Al-Si-Sc-La-O-N glass (cation ratio Al:Si:Sc:La = 35:30:25:10, N/(N+O) = 0.13) was studied in an ML model of a learned potential, where its density equals 3.47 g/cm³.
Within an ML model of a learned potential, Si₀.₆₈Sr₀.₃₂Ox glass is found to have a density of 3.03 g/cm³.